# Approximate values from a learned model (not first-principles results)

| crystal | space group | system | method | remark | result |
|---|---|---|---|---|---|
| hexagonal LiSbS2 | #181 | - | ML-r2SCAN+rVV10 | - | modulus of rigidity (G) 17.9 GPa |
| orthorhombic Tb3MgCu2 | #65 | - | ML-r2SCAN | - | resistivity ρ at 300 K 50 μΩ·cm |
| triclinic LuGaCuNiAu2O9 | #2 | - | ML-r2SCAN+U | - | enthalpy of formation -1.31 eV per atom |
| trigonal TiTaF7 | #143 | at 300 K | ML-r2SCAN+U | - | phonon thermal conductivity of the isotopically pure crystal 2.06 W/m-K |
| orthorhombic lanthanum metaborate | #72 | - | ML-r2SCAN | - | high-frequency relative permittivity 3.14 |
| CeRhSi | R3m | neutral Si vacancy, Si-rich | ML-r2SCAN | - | formation energy E_f 2.77 eV |
| amorphous Si90Sc7Ta3 oxynitride with 29% N | - | - | ML-r2SCAN | a learned potential made the glass | estimated band gap including tail states 3.09 eV |
| 1L platinum disulfide contacted by aluminum(100) | - | - | ML-r2SCAN+rVV10 | - | unrelaxed W_sep 0.82 J/m2 |
| amorphous Si0.31Mg0.31B0.19Al0.19O1.5 | - | - | ML-r2SCAN with HSE06's shift | a learned potential made the glass; this method failed a lab check | estimated optical band gap Eg from the Tauc plot 6.19 eV |
| cubic SmLa3O6 | #205 | - | ML-r2SCAN | - | bulk modulus B0 122 GPa |
| Pd5Ag4Au | P4/mmm | (112) surface | ML-PBEsol | - | work function φ 5.00 eV |
| monoclinic ordered Cd0.6Hg0.4Te0.8S0.2 | #5 | magnesium substitutional on sulfur (MgS) | ML-HSE06 | further charges may be stable | acceptor ionization energy (0/1-) 1.02 eV |
| orthorhombic AsTa2La3O12 | #70 | - | ML-r2SCAN | - | enthalpy of formation -3.10 eV per atom |
| Sc3NiPd2 | P4/mmm | neutral Ni vacancy, Ni-rich | ML-r2SCAN | - | formation energy E_f 1.24 eV |
| tetrairon nitride (100) on top of gallium phosphide (110), lattice match 3 | - | - | ML-r2SCAN+rVV10 with HSE06 band edges | this method failed a lab check | Ec − EF at the interface 1.29 eV |
| terbium–Ga2AsSb(110) interface | - | - | ML-r2SCAN | - | interface energy per unit area -3.15 J/m2 |